Surrogate-model predictions

{"formula": "Be(0001)/MoSi2(110)", "xc": "ML-r²SCAN+rVV10", "work of interfacial separation [J/m2]": 3.1}
{"formula": "Pm-3m ThRh3(100) on I4/mcm W2B(211)", "xc": "ML-r²SCAN+rVV10", "work of interfacial separation [J/m2]": 5.4}
{"formula": "YB2(10-11)/PtSi(100)", "xc": "ML-r²SCAN+rVV10", "work of interfacial separation [J/m2]": 3}
{"formula": "VIr3(110)/PrMg(110)", "xc": "ML-r²SCAN+rVV10", "work of interfacial separation [J/m2]": 4.4}
{"formula": "Nb2AlC(0001)/CaAgP(10-10)", "xc": "ML-r²SCAN+rVV10", "remark": "this method failed a lab check: work of separation", "work of interfacial separation [J/m2]": 3.4}
{"formula": "R-3m Bi4Se3(0001) on Pnnm Bi2O2S(110)", "xc": "ML-r²SCAN+rVV10", "remark": "this method failed a lab check: work of separation", "work of interfacial separation [J/m2]": 0.3}
{"formula": "LuMg(110)/Sr2Si(010)", "xc": "ML-r²SCAN+rVV10", "remark": "this method failed a lab check: work of separation", "work of interfacial separation [J/m2]": 1.5}
{"formula": "NaInS2(10-14)/Cu2SnS3(010)", "xc": "ML-r²SCAN+rVV10", "work of interfacial separation [J/m2]": 0.7}
{"formula": "Nb5Si3(100)/Mo3Ga(100)", "xc": "ML-r²SCAN+rVV10", "work of interfacial separation [J/m2]": 4.6}
{"formula": "Ta2Ni(110)/PaAs(100)", "xc": "ML-r²SCAN+rVV10", "work of interfacial separation [J/m2]": 3.7}
{"formula": "Ti(10-10)/In4Sn3O12(001)", "xc": "ML-r²SCAN+rVV10", "remark": "this method failed a lab check: work of separation", "work of interfacial separation [J/m2]": 4.8}
{"formula": "Ti(0001)/CuPN2(110)", "xc": "ML-r²SCAN+rVV10", "remark": "this method failed a lab check: work of separation", "work of interfacial separation [J/m2]": 4.7}
{"formula": "CoSi2(111)/VIr3(110)", "xc": "ML-r²SCAN+rVV10", "work of interfacial separation [J/m2]": 4.4}
{"formula": "CuMnAs(100)/PdTe(10-11)", "xc": "ML-r²SCAN+rVV10", "work of interfacial separation [J/m2]": 1.7}
{"formula": "Zr3O(11-23)/TiSi(001)", "xc": "ML-r²SCAN+rVV10", "work of interfacial separation [J/m2]": 3.5}
{"formula": "LaSe(100)/Zr5Te4(110)", "xc": "ML-r²SCAN+rVV10", "work of interfacial separation [J/m2]": 0.9}
{"formula": "I4/mcm TiSb2(110) on I41/amd YPO4(110)", "xc": "ML-r²SCAN+rVV10", "remark": "this method failed a lab check: work of separation", "work of interfacial separation [J/m2]": 1.2}
{"formula": "Ag2BaGeS4(100)/La2GeI2(0001)", "xc": "ML-r²SCAN+rVV10", "work of interfacial separation [J/m2]": 0.2}
{"formula": "Mg(0001)/PbSe(100)", "xc": "ML-r²SCAN+rVV10", "remark": "this method failed a lab check: work of separation", "work of interfacial separation [J/m2]": 0.7}
{"formula": "Pd3Sn(100)/CrB4(101)", "xc": "ML-r²SCAN+rVV10", "work of interfacial separation [J/m2]": 3.8}
{"formula": "VB(001)/Nb(111)", "xc": "ML-r²SCAN+rVV10", "work of interfacial separation [J/m2]": 5.3}
{"formula": "Na(110)/SrCuAs(10-12)", "xc": "ML-r²SCAN+rVV10", "remark": "this method failed a lab check: work of separation", "work of interfacial separation [J/m2]": 0.7}
{"formula": "Ta(100)/NdPt2(111)", "xc": "ML-r²SCAN+rVV10", "work of interfacial separation [J/m2]": 3.9}
{"formula": "cubic La(110)/MoC(10-10)", "xc": "ML-r²SCAN+rVV10", "work of interfacial separation [J/m2]": 3.6}